Rough figures, taken from calculations and perturbed at random

| Compound | System | Theory | Location of ε(+1/0) above the valence band edge [eV] |
|---|---|---|---|
| wurtzite AlN | Zr on Al's site | approximate HSE06 | 4.57 |